| compound | symmetry | method | conduction-band effective mass [mₑ] |
|---|---|---|---|
| Cl8Cs3K3Mn | R-3m, rhombohedral | ML-r2SCAN+U+rVV10 | 0.53 |